an ML model of the study of adsorption in HSE06+D4 (starting from r2SCAN's structures) gives the (001) surface of SrAg2Au10 (Fmmm) an adsorption energy of H by HSE06+D4 of -0.27 eV.
ML-r2SCAN with HSE06 band edges gives Ta2Si on AlGaAs2(001) (remark: this method failed a lab check) an electron barrier of 0.85 eV.
ML-r2SCAN predicts that the (102) surface of Os2AlGe (P4mm) has a surface energy of 2.09 J/m2.
ML-r2SCAN predicts that monoclinic Ag2IrO3 (C2/c) has a shear modulus of 24.6 GPa.
ML-r2SCAN with HSE06's shift gives non-crystalline B0.63Si0.37O1.29N0.26 (remark: a learned potential made the glass; this method failed a lab check) a predicted Tauc gap of 5.72 eV.
ML-r2SCAN gives orthorhombic LaNiB (Pnma) a resistivity at 300 K of 108 μΩ cm.
ML-r2SCAN predicts that Sc3CuAg2 (Pnma) has a predicted band gap of 0.00 eV.
ML-r2SCAN+U gives InAcP2O7 (C2) (at 300 K) an isotopically pure lattice thermal conductivity of 0.92 W/(m K).
ML-r2SCAN+rVV10 with HSE06 band edges gives monolayer MoSSe (Se side down) on NbSe2 (remark: this method failed a lab check) an electron barrier of 1.73 eV.
ML-r2SCAN gives a (10-1) slab of triclinic Co2(NH2)F5 (P-1) an ionization potential of 5.70 eV.
ML-r2SCAN+rVV10 with HSE06 band edges predicts that a WSe2 (0001)/MgSb2O6 (100) heterostructure has a valence offset (film less substrate) of 3.43 eV.
ML-r2SCAN gives a (113) slab of tetragonal Sc4In9Si8Pd3 (P4/mmm) a surface energy of 0.69 J/m2.